Estimated by a model fitted to DFT

compound; functional; W_sep [J m-2]
Pm-3n V3Sb(110) on Fm-3m Au(111); ML-predicted r2SCAN+rVV10; 4.14
orthorhombic V₂MoO₈(010)/tetragonal Th₂N₂Te(101) junction; ML-predicted r2SCAN+rVV10; 1.9